Read every value below as a machine-learned estimate of what the stated method would give, not as a calculation or measurement. Some random noise has been added.

For substitutional Sb at the interface of Si (001) with an overlayer of a-AlO₁.₂₉N₀.₁₄ (remark: an idealized interface; a learned potential made the glass), the interface segregation energy at the surrogate r2SCAN level of theory is -0.5 eV.
[surrogate r2SCAN] The interfacial segregation energy (energy at the preferred interface site, taking the semiconductor interior as zero) for one Ru atom in an interstitial position at the interface that Si (110) forms with EuSi₂ (ThSi2 type) (remark: an idealized interface) is -2.9 eV.
The entry for Ti₅Sn₃ on Si (001) with Zn on a host lattice site at the interface (remark: an idealized interface) records the surrogate r2SCAN energy of segregation (dopant at the optimal interface site minus dopant in the semiconductor) as -1.6 eV.
Using surrogate r2SCAN, we find that the segregation energy (best interface site versus semiconductor bulk, negative values favour pile-up) for Se on the Si sublattice placed at the Y-on-Si (110) interface (remark: an idealized interface) is -3.50 eV.
In the surrogate r2SCAN description of the NbCrN/Si (001) interface with the Ni_i defect (remark: an idealized interface), the minimum segregation energy (interface minus semiconductor interior, at the most favourable site) is about -2.1 eV.
The surrogate r2SCAN result for the segregation energy (best interface site versus semiconductor bulk, negative values favour pile-up) of an interface between Cr and Si (111) containing an interstitial Mo atom (remark: an idealized interface) is -3.1 eV.
The segregation energy (energy change on moving the dopant from inside the semiconductor to its most stable interface site) that surrogate r2SCAN assigns to Te substituting for Ge at the buried interface of TiAl₂-covered Ge (001) (remark: an idealized interface) is -2.5 eV.
Surrogate r2SCAN interface segregation energy (lowest-energy interface site minus semiconductor bulk site) for interstitial F at the buried interface of Mo (bcc)-covered SiGe (001) (remark: an idealized interface): -1.32 eV.
We report the surrogate r2SCAN dopant segregation energy (best interface site relative to the semiconductor interior, negative if the interface is preferred) for the As-on-Si substitution at an interface site in the ReSi (relaxed from COD 4124670)/Si (111) stack (remark: an idealized interface) as -0.3 eV.
If you need the segregation energy (best interface site versus semiconductor bulk, negative values favour pile-up) for the As-on-Ge substitution sitting between the Ni₃Si film and the Ge (111) surface (remark: an idealized interface), surrogate r2SCAN gives -1.26 eV.
Estimated segregation energy (energy change on moving the dopant from inside the semiconductor to its most stable interface site) for the N interstitial at the interface that Ge (001) forms with GdSi (remark: an idealized interface) (surrogate r2SCAN): -4.3 eV.
Using surrogate r2SCAN, we find that the best-site segregation energy (interface minus semiconductor interior) for an extra vanadium atom between lattice sites at the junction of RhTe₂ and Ge (110) (remark: an idealized interface) is -3.32 eV.
Checked the surrogate r2SCAN interfacial segregation energy for the Sb (arsenic type)/Si (001) heterointerface hosting an extra Ta atom between lattice sites (remark: an idealized interface) and got -0.7 eV.
System: a single S interstitial at the interface of Si (001) with an overlayer of Hf₃Ge₂ (U3Si2 type) (remark: an idealized interface); functional: surrogate r2SCAN; segregation energy: -2.2 eV.
The surrogate r2SCAN data give the dopant segregation energy for B on the Si sublattice located at the SiGe (001)/Ir₂Si boundary (remark: an idealized interface) as about -0.5 eV.
For a substitutional S atom at the buried interface of RhBi-covered Si (001) (remark: an idealized interface), the surrogate r2SCAN bulk-to-interface transfer energy (dopant energy at the best interface site minus that in the semiconductor) is about -1.5 eV.
